# ML estimates for known or invented materials

Calculations on Sr3CaHf3TiO12 (Imma) with ML-r²SCAN yield an effective mass of holes of 2.22 m0.
With ML-r²SCAN+rVV10, we obtain for Cs2AgLaCl6 (Fm-3m) an effective mass of holes of 1.24 m0.